ML-r2SCAN gives Cd2Se3I (C2/c, no. 15) a low-frequency dielectric constant of 15.2. ML-r2SCAN+rVV10 predicts that amorphous Ni52Al24B24 oxide (remark: a learned potential made the glass) has a tensile modulus of 98 GPa. ML-r2SCAN+rVV10 predicts that the NiAl(110)/LiTaO3(10−10) interface (remark: this method failed a lab check) has a work of separation W_sep of 1.04 J/m2. ML-r2SCAN gives silver manganese titanium sulfide (Ag2Mn3TiS8) (C2/m, no. 12) a plasma frequency ω_p of 1.85 eV. ML-r2SCAN predicts that Sm24InGa7O48 (Cm) has a bulk modulus K of 142 GPa. ML-r2SCAN+rVV10 gives Hf0.14Se0.86 glass (remark: a learned potential made the glass) a formation energy of -0.36 eV atom⁻¹. ML-r2SCAN with hybrid band edges gives the GaN–Zr0.3Ti0.7O2 interface (remark: a learned potential made the glass; this method failed a lab check) a conduction band discontinuity ΔE_c (positive if higher in Ti0.7Zr0.3O2) of 0.72 eV. ML-HSE06+SOC gives the In0.6875Al0.3125As0.75Sb0.25/Ga0.6875Al0.3125Sb interface on In0.375Al0.625Sb(001) (remark: this method failed a lab check) a valence band discontinuity ΔE_v (positive if higher in In0.6875Al0.3125As0.75Sb0.25) of -0.27 eV. ML-r2SCAN with HSE06 band edges gives a film of LaRh3 on AlGaAs2(110) (remark: this method failed a lab check) an electron Schottky barrier of 0.93 eV. ML-HSE06 gives TlSbO2F2 (Cmcm, no. 63) an estimated energy band gap of 3.96 eV. ML-r2SCAN+rVV10 gives cubic ThN(100)/cubic SrCl2(111) (remark: this method failed a lab check) a work of separation W_sep of 0.49 J/m2. ML-HSE06 predicts that Ga-site Mg (Mg_Ga) in HgGa4P4Se (R3m, no. 160) (remark: further charges may be stable) has a charge-state transition level (0/-) referenced to the VBM of 0.02 eV. ML-r2SCAN with HSE06 band edges predicts that Pt vacancy in TiPtSn (F-43m) (in the growth that favours it most) (remark: further charges may be stable) has a defect formation enthalpy with the Fermi energy at midgap of 1.68 eV. ML-r2SCAN+U+rVV10 gives ZnF4 (P21/c) a rigidity modulus of 16.4 GPa. ML-r2SCAN+U predicts that iron oxide (FeO2) (P-31m, no. 162) has a ΔE_f of -1.23 eV atom⁻¹. ML-r2SCAN+rVV10 predicts that rubidium beryllium zinc phosphide (Rb2BeZnP2) (Ibam, no. 72) has a m_e* of 0.46 m_0. ML-HSE06+SOC predicts that the In0.75Ga0.25As0.8125Sb0.1875/In0.4375Al0.5625As0.625P0.375 interface on InP(001) (remark: this method failed a lab check) has a conduction band discontinuity ΔE_c (positive if higher in In0.4375Al0.5625As0.625P0.375) of 0.83 eV. ML-r2SCAN gives the (101) face of gallium iron boride (GaFeB) (Pnma, no. 62) a surface energy γ of 1.50 J/m2. ML-r2SCAN predicts that mercury cadmium sulfide (HgCd3S4) (P-43m, no. 215) has a bulk modulus K of 60 GPa. ML-r2SCAN+rVV10 with HSE06 band edges gives S vacancy in MgS (P63mc) (in the growth that favours it most) (remark: further charges may be stable) a defect formation enthalpy with the Fermi energy at midgap of 1.27 eV. ML-r2SCAN+rVV10 predicts that amorphous Te83Sn17 oxide (remark: a learned potential made the glass) has a formation energy of -1.21 eV atom⁻¹. ML-r2SCAN with HSE06 band edges gives Ga-site Sn (Sn_Ga) in Ga2SiSe (I-42d, no. 122) (remark: further charges may be stable) a charge-state transition level (0/-) referenced to the VBM of 1.54 eV. ML-HSE06 predicts that Ba3In3Si2GeH3 (P3m1, no. 156) has an estimated energy band gap of 0.67 eV. ML-r2SCAN predicts that Sc2S (I4/mmm) has an estimated energy band gap of 0.00 eV. ML-r2SCAN predicts that a Pb3Sn gate electrode on SiO2 (remark: a learned potential made the glass) has an unrelaxed work of adhesion of 0.04 J/m2. ML-r2SCAN+rVV10 predicts that P-3m1 Sb2Te(0001) on P4/nmm NdOBr(001) (remark: this method failed a lab check) has a work of separation W_sep of 0.23 J/m2. ML-HSE06 gives Ba4Mg3Te7Se2 (C2/m, no. 12) an estimated energy band gap of 0.72 eV. ML-r2SCAN+rVV10 predicts that monolayer WSi2N4 supported on TiN(100) has a rigid work of separation of 0.46 J/m2. ML-r2SCAN predicts that Y2Ni4Ga3Al intermetallic (P-4m2, no. 115) has a plasma frequency ω_p of 4.63 eV. ML-RPBE predicts that the (11-1) surface of La2Cu2O5 (Cc) has an O adsorption energy (RPBE) of 1.95 eV. ML-r2SCAN+rVV10 predicts that the (110) face of calcium niobium oxide (CaNbO3) (Pm-3m, no. 221) has a WF of 3.09 eV. ML-r2SCAN+rVV10 gives Sb0.42Te0.33S0.25 glass (remark: a learned potential made the glass) a formation energy of -0.08 eV atom⁻¹.